Estimates, from a fitted model

For each compound: ML-estimated volume per atom [Å³ per atom]; ML-estimated shear modulus [gigapascals]; ML-estimated melting temperature [K]
Dy4S4O11: 13.36 42 1500
tantalum chromium carbide Ta4CrC4: 11.37 170 3000
La3B2Cl3: 22.6 29 1400
potassium mercury ruthenium oxide K2HgRu4O12: 13.88 41 1200
Si6CrH6S2Br4: 20.4 9 570
NdY2Si2C: 21.2 59 1900
chromium silicide Cr31Si20: 12.16 120 1800
Rb2CaV4In2Se15: 28.1 10 1000